These calculated values have been blurred a little, so none is exact.

Q: What is the approximate DFT (r2SCAN) E$_m$ (3D) for migration of the Zn$_{Ni}$–V$_{Ni}$ pair in fluorite-type nickel disilicide (Fm$\bar{3}$m) (remark: In r2SCAN the search met a form with two or more host atoms on other elements' sites, 3.2 eV under the path's top)? A: about 3.65 eV.
Evaluating the E$_m$ (3D) for P migration by the interstitial mechanism in SiGe (F-43m, ordered zinc-blende, charge -1) with approximate DFT (r2SCAN) gives 0.34 eV.
Within the approximate DFT (r2SCAN) approximation, the barrier to migration in the [0 0 1] direction for Ca interstitial migration in rutile germanium dioxide (P4$_2$/mnm, doubly positive) takes the value about 0.45 eV.
The approximate DFT (r2SCAN) prediction for the E$_m$ (3D) of migration of the Mn$_{Co}$–V$_{Co}$ pair in hcp cobalt (P6$_3$/mmc) is about 0.35 eV.
Approximate hybrid DFT (HSE06) predicts the ΔE$_m$ for migration in the (1 0 0) plane for Si interstitial migration in monoclinic zirconia (P2$_1$/c, net charge +4) to be 2.4 eV.
This section concerns Cl interstitial migration in tetragonal zirconia (P4$_2$/nmc, singly negative) (remark: The r2SCAN search in the smaller supercell gave a path whose top lies 0.7 eV above this path's highest saddle in that same cell; With this defect the whole of the smaller supercell can distort from the tetragonal structure, and fall in r2SCAN by 1.8 eV; The lowest form's or the saddle's largest moves, in the smaller cell and then in HSE06, add up to over 0.8 Å, so HSE06's value is less sure), whose ΔE$_m$ for migration in the (0 0 1) plane in approximate DFT (r2SCAN) is 0.79 eV.
For Co interstitial migration in fluorite-type calcium fluoride (Fm$\bar{3}$m, singly positive, unpaired electrons: 2), the E$_m$ (3D) at the approximate DFT (r2SCAN) level of theory is 2.0 eV.
We report the approximate DFT (r2SCAN) ΔE$_m$ for migration in the (0 0 1) plane for Mg interstitial migration in wurtzite aluminum nitride (P6$_3$mc, doubly positive) as about 2.2 eV.
Property: E$_m$ (3D); system: As migration by the vacancy mechanism in Si (Fd-3m, diamond-cubic, on Si's site, paired with a vacancy of Si, charge 0, unpaired electrons: 1); approximate DFT (r2SCAN) value: 1.28 eV.
The table lists the approximate hybrid DFT (HSE06) barrier to migration in the [0 0 1] direction for Cl migration by the vacancy mechanism in SnO2 (P42/mnm, rutile, on O's site, paired with a vacancy of O, charge +1) (remark: The lowest form has the vacancy as far from the guest as the definition allows, so they may repel, and be kept together only by the definition) as 3.70 eV.
